{"compound": "MgZnTe2", "space_group": "I-42d", "method": "ML-r2SCAN+rVV10", "Debye temperature of the mean phonon frequency [K]": 278}
{"compound": "AgCu2NbSe4", "space_group": "P-42m", "method": "ML-r2SCAN+rVV10", "Debye temperature of the mean phonon frequency [K]": 297}
{"compound": "ordered Cd0.5Zn0.5Se", "space_group": "R3m", "method": "ML-r2SCAN+rVV10", "Debye temperature of the mean phonon frequency [K]": 263}
{"compound": "NaCd2InSe4", "space_group": "R-3m", "method": "ML-r2SCAN+rVV10", "Debye temperature of the mean phonon frequency [K]": 220}
{"compound": "PdCu", "space_group": "P4/mmm", "method": "ML-r2SCAN", "Debye temperature of the mean phonon frequency [K]": 290}
{"compound": "Cs7YSn3Sb6S20", "space_group": "P2", "method": "ML-r2SCAN+rVV10", "Debye temperature of the mean phonon frequency [K]": 302}
{"compound": "KYSe2", "space_group": "R-3m", "method": "ML-r2SCAN+rVV10", "Debye temperature of the mean phonon frequency [K]": 255}
{"compound": "AgNb3O8", "space_group": "P21/c", "method": "ML-r2SCAN", "Debye temperature of the mean phonon frequency [K]": 682}
{"compound": "KRbSc2Se4", "space_group": "P-1", "method": "ML-r2SCAN+rVV10", "Debye temperature of the mean phonon frequency [K]": 269}
{"compound": "CoScSe3", "space_group": "Pnma", "method": "ML-r2SCAN", "Debye temperature of the mean phonon frequency [K]": 333}
{"compound": "CrZn3", "space_group": "Pm-3m", "method": "ML-r2SCAN", "Debye temperature of the mean phonon frequency [K]": 303}
{"compound": "Bi3BeCrS7", "space_group": "P63", "method": "ML-r2SCAN", "Debye temperature of the mean phonon frequency [K]": 402}
{"compound": "Ba3HfIr2O9", "space_group": "P63/mmc", "method": "ML-r2SCAN+U", "Debye temperature of the mean phonon frequency [K]": 580}
{"compound": "Hf2FeCo3F18", "space_group": "Fmm2", "method": "ML-r2SCAN+U", "Debye temperature of the mean phonon frequency [K]": 529}
{"compound": "K2SrNi(AsO2)6", "space_group": "Fm-3", "method": "ML-r2SCAN+U", "Debye temperature of the mean phonon frequency [K]": 609}
{"compound": "YFe4Pt2", "space_group": "P42/mnm", "method": "ML-r2SCAN", "Debye temperature of the mean phonon frequency [K]": 297}
{"compound": "Ba3Y(BO3)3", "space_group": "R-3", "method": "ML-r2SCAN", "Debye temperature of the mean phonon frequency [K]": 859}
{"compound": "CuZn2O3", "space_group": "P2/m", "method": "ML-r2SCAN", "Debye temperature of the mean phonon frequency [K]": 583}
{"compound": "ScAg2BTeSe4", "space_group": "P-1", "method": "ML-r2SCAN", "Debye temperature of the mean phonon frequency [K]": 332}
{"compound": "CaAgScF6", "space_group": "P42nm", "method": "ML-r2SCAN", "Debye temperature of the mean phonon frequency [K]": 458}
{"compound": "MnCrSe2", "space_group": "C2/m", "method": "ML-r2SCAN", "Debye temperature of the mean phonon frequency [K]": 281}
{"compound": "MgTa2O4", "space_group": "Pnnm", "method": "ML-r2SCAN", "Debye temperature of the mean phonon frequency [K]": 742}
{"compound": "BaAl2O4 (barium aluminate)", "space_group": "Pnma", "method": "ML-r2SCAN", "Debye temperature of the mean phonon frequency [K]": 759}
{"compound": "MgBi2Te4", "space_group": "R-3m", "method": "ML-r2SCAN+rVV10", "Debye temperature of the mean phonon frequency [K]": 186}